Surrogate-model predictions

{"compound": "Nb3Ge(111)/Pt3Ge2(001)", "method": "estimated r²SCAN+rVV10", "work per unit area to separate the interface into two free surfaces [J/m²]": 3.5}
{"compound": "C2/m Nb2Se(001) on P3221 CaIr2P2(10-10)", "method": "estimated r²SCAN+rVV10", "remark": "this method failed a lab check: work of separation", "work per unit area to separate the interface into two free surfaces [J/m²]": 1.6}
{"compound": "V3B2(110)/Ru(10-10)", "method": "estimated r²SCAN+rVV10", "work per unit area to separate the interface into two free surfaces [J/m²]": 6}
{"compound": "Pd3B(110)/OsSb2(101)", "method": "estimated r²SCAN+rVV10", "remark": "this method failed a lab check: work of separation", "work per unit area to separate the interface into two free surfaces [J/m²]": 2.7}
{"compound": "Ti2GaC(10-10)/AgScO2(01-12)", "method": "estimated r²SCAN+rVV10", "remark": "this method failed a lab check: work of separation", "work per unit area to separate the interface into two free surfaces [J/m²]": 1.8}
{"compound": "Mo(110)–B-ended ReB2(0001) interface", "method": "estimated r²SCAN+rVV10", "remark": "this method has passed no lab check, and failed one on pairs that react", "reversible work per unit area to separate the interface into two free surfaces [J/m²]": 4.8}
{"compound": "Pt2Ge3(201)/In(001)", "method": "estimated r²SCAN+rVV10", "work per unit area to separate the interface into two free surfaces [J/m²]": 1.5}
{"compound": "I4/mcm W2B(101) on Pnma Pd3B(001)", "method": "estimated r²SCAN+rVV10", "work per unit area to separate the interface into two free surfaces [J/m²]": 4.6}
{"compound": "CsCl(110)/cubic CuI(110)", "method": "estimated r²SCAN+rVV10", "work per unit area to separate the interface into two free surfaces [J/m²]": 0.3}
{"compound": "Pm-3m YZn(100) on Fm-3m NdTe(100)", "method": "estimated r²SCAN+rVV10", "work per unit area to separate the interface into two free surfaces [J/m²]": 1.4}
{"compound": "LiRhO2(10-14)/BaPdS2(110)", "method": "estimated r²SCAN+rVV10", "work per unit area to separate the interface into two free surfaces [J/m²]": 1.2}
{"compound": "Na(111)/CoSi2(111)", "method": "estimated r²SCAN+rVV10", "work per unit area to separate the interface into two free surfaces [J/m²]": 1.7}
{"compound": "P63/mmc Tl(0001) on P63/mmc C(0001)", "method": "estimated r²SCAN+rVV10", "work per unit area to separate the interface into two free surfaces [J/m²]": 0.4}
{"compound": "Cu(100)/ZnTiO3(10-14)", "method": "estimated r²SCAN+rVV10", "remark": "this method failed a lab check: work of separation", "work per unit area to separate the interface into two free surfaces [J/m²]": 1.2}
{"compound": "ZrTe5(010)/Ni3Sn4(20-1)", "method": "estimated r²SCAN+rVV10", "work per unit area to separate the interface into two free surfaces [J/m²]": 0.8}
{"compound": "Cu2GeTe3(101)/Ti2GaC(0001)", "method": "estimated r²SCAN+rVV10", "work per unit area to separate the interface into two free surfaces [J/m²]": 3.1}
{"compound": "TiAl(001)/FePt(100)", "method": "estimated r²SCAN+rVV10", "work per unit area to separate the interface into two free surfaces [J/m²]": 5.5}
{"compound": "V(110)–Y2Si2O7(110) interface", "method": "estimated r²SCAN+rVV10", "remark": "this method failed a lab check: a work of adhesion's change between two substrates", "reversible work per unit area to separate the interface into two free surfaces [J/m²]": 1.6}
{"compound": "FeSn(10-10)/AuZn(111)", "method": "estimated r²SCAN+rVV10", "work per unit area to separate the interface into two free surfaces [J/m²]": 2}
{"compound": "Co2Al9(001)/Sr2ZnN2(001)", "method": "estimated r²SCAN+rVV10", "remark": "this method failed a lab check: work of separation", "work per unit area to separate the interface into two free surfaces [J/m²]": 1.9}
{"compound": "AlB2-type YSi2(11-20)/ZnGa2S4(100)", "method": "estimated r²SCAN+rVV10", "remark": "this method failed a lab check: work of separation", "work per unit area to separate the interface into two free surfaces [J/m²]": 0.5}
{"compound": "CoGe(001)/PdCoO2(0001)", "method": "estimated r²SCAN+rVV10", "work per unit area to separate the interface into two free surfaces [J/m²]": 4.3}
{"compound": "CoGe2(111)/ScF3(110)", "method": "estimated r²SCAN+rVV10", "remark": "this method failed a lab check: work of separation", "work per unit area to separate the interface into two free surfaces [J/m²]": 0.3}
{"compound": "Ir(001)–WO3(−101) interface", "method": "estimated r²SCAN+rVV10", "remark": "this method failed a lab check: a work of adhesion's change between two substrates", "reversible work per unit area to separate the interface into two free surfaces [J/m²]": 0.8}